Estimated by a model fitted to DFT

ML-estimated HSE06 run on beta-Si3N4, Si on the N site paired with interstitial Li finished: binding energy of the -2 complex = 0.56 eV
ML-estimated HSE06 run on beta-Ga2O3 [C2/m], Hf occupying one Ga site directly beside Y on the Ga sublattice finished: E_B (neutral) = 0.07 eV
surrogate HSE06 run on diamond-cubic Ge, complex of Se replacing a Ge atom and interstitial Fe finished: complex binding energy with E_F at mid-gap = 0 eV
ML-HSE06 run on 2H-AlN, substitutional P on the Al sublattice beside substitutional As on the N sublattice finished: binding energy (positive if they attract) (As_N(+2) + P_Al(+2) → As_N–P_Al(+4)) = -0.98 eV
ML-HSE06 run on monoclinic HfO2 [P21/c], N interstitial and Ba substituting for Hf on neighbouring sites finished: binding energy with pair and constituents neutral = 3.23 eV
ML-HSE06 run on anatase TiO2 [I41/amd], Ta on Ti's site next to interstitial F finished: binding energy when E_F lies at the conduction band's bottom = 0.07 eV
estimated HSE06 run on 2H-WS2 [P63/mmc], nearest-neighbor pair of Zn substituting for W and a C_W substitution finished: binding energy associated with C_W(0) + Zn_W(-1) → C_W–Zn_W(-1) = 0.74 eV
ML-HSE06 run on 3C-SiC [F-43m], potassium substituting for silicon paired with nitrogen substituting for silicon finished: fixed-charge binding energy for K_Si(-1) + N_Si(+1) → K_Si–N_Si(0) = 2 eV